Output of a DFT surrogate for materials that may not exist (not calculations):

1. CsHgGaTe3 (C2/c, monoclinic), neutral Ga vacancy (V_Ga), in the gallium-rich limit: ML-r2SCAN+rVV10 change in total magnetic moment 0.92 μB